SrHfO3 (space group Pnma), (100) surface
functional: ML-r2SCAN
surface energy σ: 1.45 J/m^2